ML estimates for known or invented materials (not calculations):

Si$_{0.35}$S$_{0.35}$Ge$_{0.22}$Te$_{0.08}$ glass; ML-r2SCAN+rVV10 (remark: a learned potential made the glass); density: 3.08 g cm⁻³
Ca2Pt3O8 (R-3m), F on O's site; ML-HSE06 (remark: further charges may be stable); (+1/0) level relative to the valence band maximum: 1.29 eV